Formula; Space group; Case; Functional; Migration barrier [eV]
La3Si2O8Cl; C2/c; chlorine vacancy diffusion, ion charge: -1, path: the easiest; ML-HSE06 on a learned potential's paths; 0.83